crystal & space group & functional & energy separation between the two lowest conduction bands [eV] \\
\hline
monoclinic Sr2TaN3 & C2/c, no. 15 & ML-DFT (r2SCAN) & 0.17 \\
LaPO3 & R3c & ML-DFT (r2SCAN) & 0.02 \\
cubic Na3BiSe3 & I-43m, no. 217 & ML-r2SCAN+rVV10 & 0.00 \\
orthorhombic SrMnSi2O6 & Pbca, no. 61 & ML-DFT (r2SCAN) & 1.14 \\
monoclinic Zn3H10C6N8O8 & P2_1, no. 4 & ML-r2SCAN+rVV10 & 0.02 \\
CaPdP2O7 & Imma & ML-DFT (r2SCAN) & 0.59 \\
monoclinic SrBe(PO4)F & Cc, no. 9 & ML-DFT (r2SCAN) & 1.26 \\
orthorhombic BaZn4Ga2Te6 & Fmmm, no. 69 & ML-r2SCAN+rVV10 & 0.29 \\
Ag6Mo2O7BrF3 & P3m1 & ML-DFT (r2SCAN) & 0.60 \\
monoclinic ErPtF7 & P2_1/c, no. 14 & ML-DFT (r2SCAN) & 0.00 \\
tetragonal SrHfN2 & P4/nmm, no. 129 & ML-DFT (r2SCAN) & 0.69 \\
triclinic C22H10Cl2F4 & P-1, no. 2 & ML-r2SCAN+rVV10 & 0.18 \\
rhombohedral CsK2Au3Bi2 & R-3m, no. 166 & ML-r2SCAN+rVV10 & 0.65 \\
triclinic C14H14O2 & P-1, no. 2 & ML-r2SCAN+rVV10 & 0.20 \\
trigonal K2ThAs2 & P-3m1, no. 164 & ML-DFT (r2SCAN) & 0.61 \\
Mg3ZnAl4O10 & Pca21 & ML-DFT (r2SCAN) & 0.81 \\
orthorhombic Y3VO7 & C222_1, no. 20 & ML-DFT (r2SCAN) & 0.16 \\
Rb2NaLuF6 & Fm-3m & ML-DFT (r2SCAN) & 2.20 \\
K2PbSeO6 & R3 & ML-DFT (r2SCAN) & 3.30 \\
orthorhombic SrZnSe2 & Pnma, no. 62 & ML-DFT (r2SCAN) & 0.16 \\
SrAlAg6F11 & R-3 & ML-DFT (r2SCAN) & 3.12 \\
BaPrBiO4 & Imma & ML-DFT (r2SCAN) & 0.50 \\
triclinic C11H7SbFN3O & P-1, no. 2 & ML-r2SCAN+rVV10 & 0.13 \\
monoclinic Mg3SiO5 & Cm, no. 8 & ML-DFT (r2SCAN) & 2.10 \\
InIF2 & P-1 & ML-r2SCAN+rVV10 & 1.67 \\
rhombohedral RbErS2 & R-3m, no. 166 & ML-r2SCAN+rVV10 & 2.41 \\
C12H12Br2CdN2 & C2/c & ML-r2SCAN+rVV10 & 0.01 \\
monoclinic K3SnS3 & C2/c, no. 15 & ML-r2SCAN+rVV10 & 0.26 \\
C22H34Cu2I2O4S4 & C2/m & ML-DFT (r2SCAN) & 0.27 \\
monoclinic C10H20Br2GeN4 & P2/c, no. 13 & ML-r2SCAN+rVV10 & 0.02 \\
triclinic NbBiS2F22 & P1, no. 1 & ML-r2SCAN+rVV10 & 0.09 \\
monoclinic LiHg2GaF8 & Cm, no. 8 & ML-DFT (r2SCAN) & 3.33 \\